# Values estimated by a neural network for real and hypothetical materials (not first-principles results)

Calculations on KAsF6 (potassium hexafluoroarsenate) (space group #148) with ML-r2SCAN meta-GGA yield a lattice vibrational free energy at 600 K of -89 meV atom⁻¹.
With ML-r2SCAN meta-GGA, we obtain for Sr7La7O24 (space group #139) a lattice vibrational free energy at 600 K of -106 meV atom⁻¹.
Calculations on B2AlAs3 (space group #119) with ML-r2SCAN+rVV10 yield a lattice vibrational free energy at 600 K of -45 meV atom⁻¹.
Calculations on Ba2Co(BO3)2 (space group #2) with ML-r2SCAN+U yield a lattice vibrational free energy at 600 K of -38 meV atom⁻¹.
Calculations on BaMnSeO6 (space group Pm-3m) with ML-r2SCAN+U yield a lattice vibrational free energy at 600 K of -33 meV atom⁻¹.
Calculations on BaTi(PO4)2 (space group #15) with ML-r2SCAN meta-GGA yield a lattice vibrational free energy at 600 K of -15 meV atom⁻¹.
With ML-r2SCAN meta-GGA, we obtain for V3Bi (space group #221) a lattice vibrational free energy at 600 K of -141 meV atom⁻¹.
Calculations on GaSiSe3 (space group P-31m) with ML-r2SCAN+rVV10 yield a lattice vibrational free energy at 600 K of -156 meV atom⁻¹.